Surrogate-model predictions

ML-predicted r2SCAN+rVV10 run on NiAl(110) on a MoSi2(101) substrate (remark: this method has passed no lab check, and failed one on pairs that react) finished: ideal work of separation = 3.56 J m⁻²
ML-predicted r2SCAN+rVV10 run on film of tetragonal InGaAs2(100) [zincblende (110)] on rhombohedral CdCN2(01-12) finished: ideal work of separation = 0.46 J m⁻²
ML-predicted r2SCAN+rVV10 run on film of hexagonal LaZn5(10-10) on orthorhombic Ru4Si3(010) finished: ideal work of separation = 2.78 J m⁻²
ML-predicted r2SCAN+rVV10 run on P-421c Pd4S(001) on Pm-3m TmAu(100) finished: ideal work of separation = 4.36 J m⁻²
ML-predicted r2SCAN+rVV10 run on film of tetragonal NbAs(101) on orthorhombic NiSi(011) finished: ideal work of separation = 2.5 J m⁻²
ML-predicted r2SCAN+rVV10 run on film of cubic YIr2(110) on cubic LaCd(100) finished: ideal work of separation = 3.83 J m⁻²
ML-predicted r2SCAN+rVV10 run on R-3m SrSn2As2(0001) on R-3 YI3(0001) (remark: this method failed a lab check: work of separation) finished: ideal work of separation = 0.27 J m⁻²
ML-predicted r2SCAN+rVV10 run on Ni(111) on TiSi-ended Ti5Si3(10−11) (Mn5Si3 structure) (remark: this method has passed no lab check, and failed one on pairs that react) finished: ideal work of separation = 4.01 J m⁻²
ML-predicted r2SCAN+rVV10 run on film of orthorhombic V6Si5(110) on cubic LuPd(111) finished: ideal work of separation = 3.15 J m⁻²
ML-predicted r2SCAN+rVV10 run on film of cubic ZrRh3(111) on orthorhombic FeP2(010) (remark: this method failed a lab check: work of separation) finished: ideal work of separation = 4.54 J m⁻²
ML-predicted r2SCAN+rVV10 run on Zr(0001) on a Si2N2O(010) substrate (remark: this method failed its lab check) finished: ideal work of separation = 3.14 J m⁻²
ML-predicted r2SCAN+rVV10 run on I4/mmm TaNi2(112) on Pm-3m FeRh(110) finished: ideal work of separation = 4.07 J m⁻²
ML-predicted r2SCAN+rVV10 run on film of rhombohedral MoS2(0001) on hexagonal BaNiO3(10-10) finished: ideal work of separation = 0.37 J m⁻²
ML-predicted r2SCAN+rVV10 run on film of cubic BaO(100) on rhombohedral Bi2GeTe4(0001) finished: ideal work of separation = 0.35 J m⁻²
ML-predicted r2SCAN+rVV10 run on film of cubic TmTl(111) on orthorhombic CsS(010) (remark: this method failed a lab check: work of separation) finished: ideal work of separation = 1.58 J m⁻²
ML-predicted r2SCAN+rVV10 run on film of cubic GaN(110) on cubic ZnAl2O4(110) finished: ideal work of separation = 1.89 J m⁻²
ML-predicted r2SCAN+rVV10 run on film of tetragonal TaNi2(001) on orthorhombic PtSi(100) finished: ideal work of separation = 4.07 J m⁻²
ML-predicted r2SCAN+rVV10 run on film of hexagonal Nd(0001) on orthorhombic Pd2B(010) finished: ideal work of separation = 3.16 J m⁻²
ML-predicted r2SCAN+rVV10 run on film of cubic Ti3AlC(100) on orthorhombic Ag2SO4(001) (remark: this method failed a lab check: work of separation) finished: ideal work of separation = 2.32 J m⁻²
ML-predicted r2SCAN+rVV10 run on film of cubic Mo(110) on hexagonal Tb(10-11) finished: ideal work of separation = 3.23 J m⁻²
ML-predicted r2SCAN+rVV10 run on Tl(0001) on a TaC(110) substrate (remark: this method has passed no lab check, and failed one on pairs that react) finished: ideal work of separation = 1.93 J m⁻²
ML-predicted r2SCAN+rVV10 run on Pnna SnWO4(010) on Pmc21 InGaN2(010) [wurtzite (10-10)] finished: ideal work of separation = 1.06 J m⁻²
ML-predicted r2SCAN+rVV10 run on Mo(110) on a Ta-ended TaB2(0001) substrate (remark: this method has passed no lab check, and failed one on pairs that react) finished: ideal work of separation = 5.61 J m⁻²
ML-predicted r2SCAN+rVV10 run on film of tetragonal ZnP2(001) on cubic Ar(100) finished: ideal work of separation = 0.14 J m⁻²